| formula | space group | method | result |
|---|---|---|---|
| Al2Ca3S6 | I4/mmm, no. 139 | ML-r²SCAN, averaged at 300 K, over all directions | mean hole mass 0.78 mₑ |
| Er6Li3Na9GeTe16 | Fdd2, no. 43 | ML-r²SCAN+rVV10 | hole mass 1.43 m_e |
| RuInSr2O6 | C2/m, no. 12 | ML-r²SCAN+rVV10, without spin-orbit coupling, averaged at 300 K, over all directions | mean hole mass 2.83 mₑ |
| C26H32F2N4MnO2 | P-1, no. 2 | ML-r²SCAN+rVV10 | hole mass 28.5 m_e |
| RbHS2O7 | P21/c, no. 14 | ML-r²SCAN | hole mass 27.9 m_e |
| C7H8O2S2 | P21/c | ML-r²SCAN+rVV10 | hole mass 6.2 m_e |
| PaBiLi2O6 | R-3, no. 148 | ML-r²SCAN | hole mass 2.14 m_e |
| Ta2BeO6 | Pm-3, no. 200 | ML-r²SCAN | hole mass 2.31 m_e |
| MgSr4KSbBr14 | P312, no. 149 | ML-r²SCAN+rVV10 | hole mass 8.8 m_e |
| GaZnLiF6 | P-31c, no. 163 | ML-r²SCAN | hole mass 6.9 m_e |
| La2MnO2Se2 | P-4m2 | ML-r²SCAN | hole mass 2.14 m_e |
| CoNi2CsO6 | P-31m, no. 162 | ML-r²SCAN+U | hole mass 4.3 m_e |
| ordered In0.25Ga0.75Se | P3m1, no. 156 | ML-r²SCAN+rVV10 | hole mass 0.43 m_e |
| Nb2LaCsO7 | Pmc21, no. 26 | ML-r²SCAN | hole mass 4.8 m_e |
| SrMnSe2O8 | C2/m, no. 12 | ML-r²SCAN+U | hole mass 8.4 m_e |
| AlGaMgF6 | P312, no. 149 | ML-r²SCAN | hole mass 1.74 m_e |
| SnOsCa2O6 | P21/c, no. 14 | ML-r²SCAN+U | hole mass 3.5 m_e |
| NaLiSbAsF12 | P4/nmm | ML-r²SCAN+rVV10 | hole mass 8.9 m_e |
| Ba2SrU3C2N6 | P-1 | ML-r²SCAN | hole mass 5.6 m_e |
| AlBa3O3NHF | Pnma, no. 62 | ML-r²SCAN+rVV10 | hole mass 3.7 m_e |
| Pd2Ca3Ba6S13 | P-1, no. 2 | ML-r²SCAN+rVV10 | hole mass 3.5 m_e |
| PrKBr4 | P4/nbm, no. 125 | ML-r²SCAN+rVV10, without spin-orbit coupling, averaged at 300 K, over all directions | mean hole mass 2.14 mₑ |
| Ba7Ge7MoAu14S30 | P3, no. 143 | ML-r²SCAN | hole mass 2.34 m_e |
| MnCdCa6O8 | P4/mmm, no. 123 | ML-r²SCAN+U | hole mass 1.85 m_e |